Estimates, from a fitted model

# ML-estimated static dielectric constant; ML-estimated heat of formation [eV/atom]; ML-estimated temperature of fusion [K]
barium bromochloride: 8.0 -2.83 1100
FeSr3HO4 (Pnma): 14.4 -2.45 1500
Ni4Cu2Sm2I4O7: 10.3 -1.59 1400
CuBa3O4: 18.8 -2.39 1800
Cs2Ce2Ti2Cu2O11: 18.8 -2.72 1600
Cu2I4Mn6O33: 8.6 -0.83 710
Hf3SiS8: 15.9 -1.50 1600
TmKBP2HO9 (P-1): 7.0 -2.78 1200